crystal & space group & theory & incompressibility [GPa] \\
\hline
In2Ni4La3 & C2/m, #12 & ML-r2SCAN & 73 \\
Nb2TaRh & Ama2 & ML-r2SCAN & 226 \\
La2RhAu3Zn4 & P-4m2 & ML-r2SCAN & 99 \\
Sn3Rh2CuGaAl2 & Amm2 & ML-r2SCAN & 118 \\
AlCuLiGe & F-43m, #216 & ML-PBEsol & 84 \\
Cd8Cu2SnGe2Ru2 & Immm, #71 & ML-r2SCAN & 89 \\
Ga14Pd2CoMg & P3m1, #156 & ML-r2SCAN & 84 \\
TaLiO2 & P4/mmm, #123 & ML-PBEsol & 206 \\